Approximate values from a learned model for real and hypothetical materials (not simulated directly)

Crystal & Symmetry & Method & Estimated band gap [eV] \\
\hline
CeAuPdY & F-43m, No. 216 & ML-HSE06 & 0.00 \\